Estimates, from a fitted model

Columns: ML-estimated formation enthalpy [eV/atom]; ML-estimated Debye temperature θ_D [K]; ML-estimated thermal conductivity κ [W/(m K)]; ML-estimated melting point [K]; ML-estimated compression modulus [gigapascals]
zirconium phosphide Zr7P4 [C2/m, #12]: -1.3, 358, 6.2, 2300, 140
Zr-Au compound ZrAu22: -0.07, 162, 71, 1300, 164
zinc hydride: 0.04, 326, 5.01, 420, 23.2
Rb-Ag compound RbAg2: 0.02, 146, 39.7, 750, 28.3
rock-salt cerium monoxide: -3.2, 385, 15.2, 2900, 131
Li3WNO3: -2.0, 385, 3.08, 1200, 49.7
K2TlReF7: -2.5, 215, 0.79, 820, 33.1
C3N: 0.19, 520, 36.4, 1100, 40.2
neodymium nickel yttrium arsenide NdNi2Y5As4: -1.2, 300, 4.99, 1800, 86
Cs3Ga2Li2CuF13: -2.9, 260, 1.34, 950, 31.4
monosilane: 0.03, 221, 6.9, 100, 3.52
Se2.24In0.68Al0.7Ag0.38: -0.76, 206, 0.81, 1200, 36.6
indium phosphide In2P5: -0.19, 281, 3.18, 1100, 58
K10YbTe3H7: -0.76, 209, 1.52, 900, 16.3
thallium zinc zirconium fluoride TlZnZrF7: -3.2, 266, 0.99, 960, 43.6
BaTeCl4 [P4/nmm]: -1.7, 165, 0.69, 780, 22.7